Machine-learning estimates, not calculations

compound; theory; remark; work of separation [J m⁻²]
Ti2GaN(0001) (P63/mmc) on top of Li2Te(111) (Fm-3m); ML-estimated r²SCAN+rVV10; this method failed a lab check: work of separation; 1.2
PtSb(10-10) (P63/mmc) on top of Be(0001) (P63/mmc); ML-estimated r²SCAN+rVV10; -; 1
LaCrO3(100) (Pnma) on top of YScO3(001) (Pnma); ML-estimated r²SCAN+rVV10; -; 3.4
Nb4N5(100) (I4/m) on top of LiPb(10-11) (R-3m); ML-estimated r²SCAN+rVV10; -; 1.8
Fm-3m MgSe(100) on Fm-3m RbF(100); ML-estimated r²SCAN+rVV10; -; 0.5
La(001) on top of FeB-structured TiSi(210); ML-estimated r²SCAN+rVV10; this method has passed no lab check, and failed one on pairs that react; 2.1
LuIr2(100) (Fd-3m) on top of Pt2Si3(10-10) (P63/mmc); ML-estimated r²SCAN+rVV10; -; 3.5
Fm-3m Pt(110) on C2/m CuAl(001); ML-estimated r²SCAN+rVV10; -; 4.7
NdS(100) (Fm-3m) on top of InS(010) (Pnnm); ML-estimated r²SCAN+rVV10; this method failed a lab check: work of separation; 1.1
Pt3Si(11-1) (C2/m) on top of PaN(100) (Fm-3m); ML-estimated r²SCAN+rVV10; -; 3.5
Pm-3m HoRh(100) on Fm-3m Th(111); ML-estimated r²SCAN+rVV10; -; 3.8
BaAg2(011) (Imma) on top of Ga4GeO8(001) (C2/m); ML-estimated r²SCAN+rVV10; this method failed a lab check: work of separation; 1.3
Fm-3m NaCl(110) on Pnna SnWO4(010); ML-estimated r²SCAN+rVV10; -; 0.3
TiGe2(010) (Fddd) on top of GeTe(100) (Fm-3m); ML-estimated r²SCAN+rVV10; this method failed a lab check: work of separation; 1
P63/mcm Ta5N6(10-10) on P-6m2 WC(10-10); ML-estimated r²SCAN+rVV10; -; 4.1
BaNb4O6(001) (P4/mmm) on top of Sc2O2S(0001) (P63/mmc); ML-estimated r²SCAN+rVV10; this method failed a lab check: work of separation; 1.3
Cr2AlC(0001) (P63/mmc) on top of CuGaSe2(103) (I-42d); ML-estimated r²SCAN+rVV10; this method failed a lab check: work of separation; 2.9
Sc(0001) on top of antifluorite-structured Na2O(110); ML-estimated r²SCAN+rVV10; this method failed a lab check: a work of adhesion's change between two substrates; 2.1
Pnma TiSi(001) on R-3m Sr2NI(10-14); ML-estimated r²SCAN+rVV10; this method failed a lab check: work of separation; 0.9
P4/nmm PbClF(001) on P63/mmc MoSe2(0001); ML-estimated r²SCAN+rVV10; -; 0.3
P-3m1 Co2AlSi2(01-11) on Pm-3m YZn(100); ML-estimated r²SCAN+rVV10; -; 2.9
Ru(0001) (P63/mmc) on top of HoS(100) (Fm-3m); ML-estimated r²SCAN+rVV10; -; 2.4
LaGa2(0001) (P6/mmm) on top of CdS(111)A (F-43m); ML-estimated r²SCAN+rVV10; this method failed a lab check: work of separation; 2.6
WC(11-20) (P-6m2) on top of Ni3B(010) (Pnma); ML-estimated r²SCAN+rVV10; -; 4.9
MoTe2(0001) (P63/mmc) on top of ScNiSb(110) (F-43m); ML-estimated r²SCAN+rVV10; -; 0.7
ThN(100) (Fm-3m) on top of Zr2Ni(110) (I4/mcm); ML-estimated r²SCAN+rVV10; -; 2.4
R-3m LiCoO2(10-14) on Ibam SiSe2(110); ML-estimated r²SCAN+rVV10; -; 0.4
Co(0001) on top of Co2Si-structured Ni2Si(100); ML-estimated r²SCAN+rVV10; this method has passed no lab check, and failed one on pairs that react; 3.7
Zr(0001) on top of antifluorite-structured Li2O(111); ML-estimated r²SCAN+rVV10; this method failed a lab check: a work of adhesion's change between two substrates; 0.9
PaIr3(100) (Pm-3m) on top of PtCoO2(01-12) (R-3m); ML-estimated r²SCAN+rVV10; -; 3.3
CoSi(110) (P213) on top of HfW2(110) (Fd-3m); ML-estimated r²SCAN+rVV10; -; 4.9
Ti(10-11) (P63/mmc) on top of TiGe2(010) (Fddd); ML-estimated r²SCAN+rVV10; -; 3.9